{"compound": "Th2AlN2", "space_group": "Amm2", "method": "ML-r²SCAN", "incompressibility [GPa]": 126}
{"compound": "CaZnCu2F8", "space_group": "C2/c, #15", "method": "ML-r²SCAN", "remark": "without LO-TO splitting", "highest optical phonon frequency at Γ [cm^-1]": 532}
{"compound": "Bi2TiO5", "space_group": "P4mm, #99", "method": "ML-r²SCAN", "predicted bandgap energy [eV]": 1.95}
{"compound": "K2Li2ThS4", "space_group": "C2/m", "system": "(31-2) surface", "method": "ML-r2SCAN+rVV10", "ionization potential (IP) [eV]": 4.87}
{"compound": "PtIn2 on c-BN(110)", "method": "ML-r²SCAN", "interfacial energy per unit area (γ_int) [J/m^2]": 3.87}
{"compound": "(02-21) Co2InAlO6 surface", "space_group": "P-3, #147", "method": "an ML model of the study of adsorption in HSE06 (starting from r2SCAN's structures)", "DFT-HSE06 adsorption energy of atomic hydrogen [eV]": -1.58}
{"compound": "FeMo2O4", "space_group": "I41/amd, #141", "method": "ML-r2SCAN+U", "incompressibility [GPa]": 172}
{"compound": "CuMgAuO4", "space_group": "Imma", "system": "Cu and Mg on each other's sites, charge: 0", "method": "ML-r²SCAN", "formation energy of a close antisite pair [eV]": 0.45}
{"compound": "rhombohedral Ge4As2Te7 (0001)/cubic CuBr (111)A stack", "method": "ML-r2SCAN+rVV10", "remark": "this method failed a lab check", "work of separation W_sep [J/m^2]": 0.37}
{"compound": "Ca3V deposited on a-HfO2, with 7 interfacial O atoms per nm²", "method": "ML-r²SCAN", "remark": "a learned potential made the glass; this method failed a lab check", "effective workfunction Φ_eff [eV]": 3.30}
{"compound": "Ca3Mo2O9", "space_group": "P21/m", "system": "(010) surface, from the bulk band edges", "method": "ML-r²SCAN", "ionization potential (IP) [eV]": 7.07}
{"compound": "hexagonal CdSe (11-20)/cubic RhSi (110) stack", "method": "ML-r2SCAN+rVV10", "remark": "this method failed a lab check", "work of separation W_sep [J/m^2]": 1.10}